Surrogate-model predictions

Compound	Theory	Remark	Interfacial work of separation [J/m2]
Zr(0001)/PtAs2(110)	surrogate r2SCAN+rVV10	this method failed a lab check: work of separation	3.63
Ca(110)/Ca3SnO(110)	surrogate r2SCAN+rVV10	this method failed a lab check: work of separation	1.08
Pd(111)/1T'-MoTe2(001)	surrogate r2SCAN+rVV10	-	1.73
Nb(110)/Nb6C5(110)	surrogate r2SCAN+rVV10	-	4.79
Fm-3m PaAs(100) on R-3m Sr3V2O8(0001)	surrogate r2SCAN+rVV10	this method failed a lab check: work of separation	0.87
hexagonal C(0001)/WSi2(101)	surrogate r2SCAN+rVV10	-	0.38
TaB2(0001)/NdMg2(111)	surrogate r2SCAN+rVV10	-	3.74
R-3m CdCN2(01-12) on P4/nmm Bi2OS2(001)	surrogate r2SCAN+rVV10	-	0.41
TiRu(111)/RbI(100)	surrogate r2SCAN+rVV10	this method failed a lab check: work of separation	0.75
NdRhO3(001)/Si(100)	surrogate r2SCAN+rVV10	-	2.82
In(110)/Ir(110)	surrogate r2SCAN+rVV10	-	3.74
Al(111)/Ir(110)	surrogate r2SCAN+rVV10	-	5.65
NiSi3P4(102)/ZnPtF6(01-12)	surrogate r2SCAN+rVV10	-	1.26
TiN(001)/N-terminated Ti3AlN(111) stack	surrogate r2SCAN+rVV10	this method has passed no lab check, and failed one on pairs that react	2.14
BaSnO3(100)/LiCl(100)	surrogate r2SCAN+rVV10	-	0.71
Ti5Se4(100)/HfC(100)	surrogate r2SCAN+rVV10	-	0.85
Pm-3m ScAl3(111) on Pmmn Ag3Sn(100)	surrogate r2SCAN+rVV10	-	2.18
Sc5Ge3(10-11)/NiB(110)	surrogate r2SCAN+rVV10	-	3.53
Nb(110)/Ho2O2Se(01-11)	surrogate r2SCAN+rVV10	this method failed a lab check: work of separation	2.08
MgB2(0001)/KSmS2(0001)	surrogate r2SCAN+rVV10	this method failed a lab check: work of separation	0.51
Pt(111)/Ta2B(101)	surrogate r2SCAN+rVV10	-	5.7
Pnnm NiSb2(101) on Cmmm Nb5B6(010)	surrogate r2SCAN+rVV10	-	2.99
Ac(100)/KMgF3(100)	surrogate r2SCAN+rVV10	this method failed a lab check: work of separation	0.68
Hf5Al3N(10-10)/ScPd3(100)	surrogate r2SCAN+rVV10	-	4.38
CoGe2(111)/InTe(111)	surrogate r2SCAN+rVV10	-	1.1
Be(0001)/polar orthorhombic hafnia-structured HfO2(110) stack	surrogate r2SCAN+rVV10	this method failed a lab check: a work of adhesion's change between two substrates	1.57
Hf2Si(211)/Cr5B3(101)	surrogate r2SCAN+rVV10	-	5.05
Fm-3m Ca(111) on P63/mmc La(0001)	surrogate r2SCAN+rVV10	-	1.39
Ag(001)/SnO2-terminated BaSnO3(001) stack	surrogate r2SCAN+rVV10	this method failed a lab check: a work of adhesion's change between two substrates	1.28
Fm-3m HfO2(111) on I4/mmm La2O2Te(101)	surrogate r2SCAN+rVV10	-	0.72
Fm-3m K2O(110) on F-43m CdSe(110)	surrogate r2SCAN+rVV10	-	1.12
TiC(100)/Tm2O2S(0001)	surrogate r2SCAN+rVV10	this method failed a lab check: work of separation	1.38